Zr4C3N (Pm-3m)
functional: ML-PBEsol+SOC
electrical resistivity at 300 K: 15.1 uOhm cm

CsCl-type YAg(110)/monoclinic Ba₂TiO₄(101̄) stack
functional: ML-r²SCAN+rVV10
remark: this method failed a lab check
interfacial work of separation: 1.38 J m⁻²

monoclinic Sc₃SiSe₂ (C2/m, monoclinic)
functional: ML-r2SCAN
estimated bandgap: 0.00 eV

tetragonal KZr₄In₃(100) surface (P4̄m2, tetragonal)
functional: ML-r2SCAN
surface energy per unit area: 0.83 J m⁻²

W2SnO8 (Pmn21)
functional: ML-r2SCAN
ion-clamped dielectric constant: 4.34

rhombohedral BaMg₃(CO₃)₄ (R32, rhombohedral), K incorporated on the Ba sublattice (K_Ba), in the growth that favours it most
functional: ML-r²SCAN with HSE06 band edges
remark: further charges may be stable
defect formation enthalpy with the Fermi energy at midgap: -1.36 eV

Na3Ta4N8 (P-4), (101) surface
functional: ML-r2SCAN
surface energy per unit area: 1.11 J m⁻²

monoclinic NaLiRuO₃ (P2₁, monoclinic)
functional: ML-HSE06
ΔEf: -1.52 eV atom⁻¹

4H-SiC with an a-Sc₀.₆Si₀.₄O₁.₇ overlayer
functional: ML-r²SCAN with hybrid band edges
remark: a learned potential made the glass; this method failed a lab check
ΔEc (Sc₀.₆Si₀.₄O₁.₇ relative to 4H-SiC): 1.55 eV

ErTaO4 (P2/c)
functional: ML-r2SCAN
remark: without LO-TO splitting
highest phonon wavenumber at q = 0 (without LO–TO splitting): 820 1/cm

rhombohedral Bi₄Se₃(0001)/cubic Si(111) stack
functional: ML-r²SCAN+rVV10
remark: this method failed a lab check
interfacial work of separation: 1.35 J m⁻²

a-Nb–Ta–Al–Bi–O (11.8 at.% Nb, 10.8 at.% Ta, 6.2 at.% Al, 2.2 at.% Bi and 69 at.% O)
functional: ML-r²SCAN+rVV10
remark: a learned potential made the glass
ΔEf: -2.90 eV atom⁻¹